These notes report only estimates from a machine-learned model of what the named methods would give, not calculations or measurements. Some random noise has been added.

Next is a single selenium atom replacing Si at the boundary between Si(001) and a film of PtIn₂ (remark: an idealized interface), where ML-predicted r2SCAN meta-GGA puts the segregation energy (minimum dopant energy over interface sites minus its energy within the semiconductor) at -2.1 eV.
For the best-site segregation energy of manganese at an interstitial site at the interface between Ni₃Ge (Cu3Au type) and Si(001) (remark: an idealized interface), ML-predicted r2SCAN meta-GGA yields about -1.83 eV.
The short answer is that the ML-predicted r2SCAN meta-GGA interface segregation energy (lowest-energy interface site minus semiconductor bulk site) for substitutional phosphorus on the Si site at the buried interface of ZrAg-covered Si(001) (remark: an idealized interface) is -1.59 eV.
The value we adopt for the ML-predicted r2SCAN meta-GGA interface segregation energy (referenced to the dopant inside the semiconductor, negative if the best interface site attracts it) of indium substituting for Si at the interface of Si(001) with an overlayer of AuCu₃ (relaxed from COD 9013496) (remark: an idealized interface) is -1.3 eV.
